Surrogate-model predictions

ML-estimated r2SCAN+rVV10 run on NbRu (111)/Pd4Se (100) finished: work of interfacial separation = 4.42 J/m^2
ML-estimated r2SCAN+rVV10 run on I-42d CuInS2(110) on R-3m KLuS2(10-14) finished: work of interfacial separation = 0.65 J/m^2